- Cu2CdSiTe4 (Pc): ML-G0W0 with spin-orbit coupling predicted band gap E_g 1.23 eV
- orthorhombic PtAs2P2SeS (No. 62), (120) facet: ML-r2SCAN WF 5.19 eV
- Pd impurity in Co at T = 500 K: ML-r2SCAN GB segregation free energy -0.31 eV
- Cu3Au(111) contact to single-layer h-BN: ML-r2SCAN+rVV10 with HSE06 band edges (remark: this method failed a lab check) barrier height Φ_Bn 3.27 eV
- orthorhombic Pd6Zn6La3Sr2 (No. 72): ML-r2SCAN plasma frequency 3.15 eV
- Sc2Si2O7(110) (thortveitite type)–Ir(001) interface: ML-r2SCAN+rVV10 (remark: this method failed a lab check) interfacial cleavage energy 1.25 J/m2
- amorphous Ge6Se45Te49: ML-r2SCAN+rVV10 (remark: a learned potential made the glass) ρ 5.10 g/cm3
- rhombohedral TcGdNa10O10 (No. 146), temperature: 300: ML-r2SCAN isotopically pure average lattice thermal conductivity at 300 K (r2SCAN, BTE) 2.25 W/m·K
- orthorhombic Sn8La4CaSr3S24 (No. 58): ML-r2SCAN+U enthalpy of formation -1.41 eV/atom
- orthorhombic MnZrN (No. 62), (210) facet: ML-r2SCAN WF 3.50 eV
- CsBr(110)/AlGaAs2(112) [zincblende (110)] heterojunction: ML-r2SCAN+rVV10 with HSE06 band edges barrier height for holes going from CsBr to AlGaAs2 -2.44 eV
- Ru3Ta on amorphous HfO2 with 4.5 O/nm² between them: ML-r2SCAN (remark: a learned potential made the glass) work per unit area to separate the interface without relaxation 2.88 J/m2
- Al0.3125Ga0.6875P/Al0.25Ga0.75P on InP(001): ML-HSE06 + SOC (remark: this method failed a lab check) barrier height for electrons going from Al0.3125Ga0.6875P to Al0.25Ga0.75P 0.00 eV
- Y2AlInO6 (P21/c), (001) surface, from the bulk band edges: ML-r2SCAN+U ionization energy 5.77 eV
- monoclinic RuCu2Se5 (No. 12), (11-1) facet: ML-r2SCAN specific surface energy 0.26 J/m2
- F-43m AlAs(100) on P21/c ZrO2(110): ML-r2SCAN+rVV10 with HSE06 band edges barrier height for holes going from AlAs to ZrO2 3.49 eV